Compound  Symmetry  System  Functional  Remark  Acceptor level (0/-) above Ev [eV]
BaMg₃TiN₄  Cm, no. 8  carbon-on-nitrogen substitution  ML-r²SCAN with HSE06 band edges  further charges may be stable  1.23
IrSiS  P2₁/c, no. 14  iridium vacancy  ML-r²SCAN with HSE06 band edges  further charges may be stable  1.11
Y₃Ga₅O₁₂ (YGG)  Ia3̄d, no. 230  magnesium-on-gallium substitution  ML-r²SCAN with HSE06 band edges  further charges may be stable  1.09
Cs₂BeH₄  Pnma, no. 62  beryllium self-interstitial  ML-r²SCAN with HSE06 band edges  further charges may be stable  4.66
Li₄P₂S₆ (lithium hexathiohypodiphosphate)  P3̄m1, no. 164  nitrogen-on-sulfur substitution  ML-HSE06  further charges may be stable  0.61
LiGa₂PSe₂  I4̄m2, no. 119  phosphorus-on-selenium antisite  ML-DD-RSH-CAM  further charges may be stable  1.10
CaInF5  C2/c  interstitial F  ML-HSE06  further charges may be stable  1.94
GaSbS₃  Pnma, no. 62  silver-on-antimony substitution  ML-r²SCAN+rVV10 with HSE06 band edges  further charges may be stable  0.61
CuGa₂RhS₅  P2₁/m, no. 11  sulfur-on-gallium antisite  ML-HSE06  further charges may be stable  0.70
Ag2GaAlTe4  I-4  Ag on Ga's site  ML-r²SCAN with HSE06 band edges  further charges may be stable  0.22
TaAsO₅  P2₁/c, no. 14  arsenic-on-tantalum antisite  ML-HSE06  further charges may be stable  3.53
Cu2HgSiSe2S2  Fmm2  Al on Si's site  ML-HSE06  further charges may be stable  0.05
Ba₂MgWO₆ (barium magnesium tungstate)  Fm3̄m, no. 225  potassium-on-barium substitution  ML-DD-RSH-CAM  further charges may be stable  1.58
Cd₂SiPo₄  Pnma, no. 62  lithium-on-cadmium substitution  ML-DD-RSH-CAM  further charges may be stable  0.02
Sr₂CaTi₃O₉  Fmm2, no. 42  sodium-on-titanium substitution  ML-DD-RSH-CAM  further charges may be stable  1.52
Y3Au3Bi4  I-43d  Mg on Y's site  ML-r²SCAN+rVV10 with HSE06 band edges  further charges may be stable  0.00
Ca₂Pt₃O₈  R3̄m, no. 166  chlorine-on-oxygen substitution  ML-HSE06  further charges may be stable  2.05
SrCa₂S₃  P3̄m1, no. 164  chromium-on-strontium substitution  ML-HSE06  further charges may be stable  2.66
Ag₂BeGeSe₄  I4̄, no. 82  lithium-on-beryllium substitution  ML-r²SCAN+rVV10 with HSE06 band edges  further charges may be stable  0.07
SrCu₂GeS₄  P3₂21, no. 154  silicon-on-sulfur substitution  ML-r²SCAN with HSE06 band edges  further charges may be stable  1.24
CaGa₂O₄ (monocalcium gallate)  Pna2₁, no. 33  iodine-on-oxygen substitution  ML-r²SCAN with HSE06 band edges  further charges may be stable  4.32
TlAl₂Sb₃  Cc, no. 9  lead-on-thallium substitution  ML-DD-RSH-CAM  further charges may be stable  0.70
SrCa(CO₃)₂  Pmc2₁, no. 26  yttrium-on-strontium substitution  ML-r²SCAN with HSE06 band edges  further charges may be stable  5.42
Be₂GeSe₄  Pnma, no. 62  antimony-on-beryllium substitution  ML-r²SCAN with HSE06 band edges  further charges may be stable  1.72